# Surrogate-model predictions (not first-principles results)

ML-HSE06 run on In26MoP27 (F-43m) finished: predicted electronic band gap = 0.70 eV
ML-evGW0 run on Ca3B2N4 (I4/mmm) finished: predicted electronic band gap = 3.92 eV
ML-HSE06 run on Ca2S2O7 (P-1) finished: predicted electronic band gap = 6.41 eV
ML-HSE06 run on Na2AgSbS4 (I-4) finished: predicted electronic band gap = 2.40 eV
ML-HSE06 run on Cd17Ag22S8 (P-4m2) finished: predicted electronic band gap = 0.00 eV
ML-DD-r2SCANH with spin-orbit coupling run on Zn2VO7P (Cm) finished: predicted electronic band gap = 5.19 eV
ML-GW (G0W0@HSE06) run on Np2Se5 (C2/m) finished: predicted electronic band gap = 0.45 eV
ML-HSE06 run on Na2GeO3 (Cm) finished: predicted electronic band gap = 4.84 eV
ML-PBE0 run on ThAl2SrO6 (Cmcm) finished: predicted electronic band gap = 6.62 eV
ML-HSE06 run on Al2In3Ga4As3Se21 (Cc) finished: predicted electronic band gap = 1.98 eV
ML-HSE06 run on RhSnAlSe3 (P21/m) finished: predicted electronic band gap = 0.29 eV
ML-HSE06 run on Al6RuO12 (P1) finished: predicted electronic band gap = 1.43 eV
ML-HSE06 run on Al6H7VO6S2 (P-1) finished: predicted electronic band gap = 2.53 eV
ML-HSE06+D3 run on TbInTe3 (P21/m) (remark: 4f levels left out) finished: predicted electronic band gap = 1.24 eV
ML-HSE06 run on Cs4SrCdF8 (P-1) finished: predicted electronic band gap = 6.71 eV
ML-HSE06 run on V4Bi2PdSe12 (C2/m) finished: predicted electronic band gap = 0.04 eV
ML-HSE06 run on Zr3LaBa2AsO8 (P4/nmm) finished: predicted electronic band gap = 1.67 eV
ML-HSE06 run on LiRbS2 (I-4m2) finished: predicted electronic band gap = 2.65 eV
ML-HSEsol run on SnAuRbSe3 (P-1) finished: predicted electronic band gap = 2.01 eV
ML-HSE06 run on Pa3LiNa2N6 (P21/m) finished: predicted electronic band gap = 2.97 eV
ML-G0W0 with spin-orbit coupling run on Zr3Ca9O2 (P-3m1) finished: predicted electronic band gap = 0.52 eV
ML-HSE06 run on C8H9BO5 (P-1) finished: predicted electronic band gap = 4.27 eV
ML-HSE06 run on TiTa2Se2Pt4 (P3m1) finished: predicted electronic band gap = 0.00 eV
ML-HSE06 run on NbWS4 (P63/mcm) finished: predicted electronic band gap = 0.00 eV
ML-HSE06 run on Nb4NiS8 (P63mc) finished: predicted electronic band gap = 0.00 eV
ML-HSE06 run on PtCu2F6 (C2/c) finished: predicted electronic band gap = 1.47 eV
ML-HSE06 run on PdTh2CI2 (P4/mbm) finished: predicted electronic band gap = 0.00 eV
ML-HSE06 run on Ba6PTe2Br3 (C2/m) finished: predicted electronic band gap = 0.00 eV
ML-HSE06 run on Zn4Sr4O11 (P1) finished: predicted electronic band gap = 3.32 eV
ML-HSE06 run on CuMgO2 (R-3) finished: predicted electronic band gap = 3.30 eV
ML-DD-r2SCANH with spin-orbit coupling run on BaH2O (Pnma) finished: predicted electronic band gap = 6.30 eV
ML-HSE06 run on SnBa4O6 (R-3c) finished: predicted electronic band gap = 4.32 eV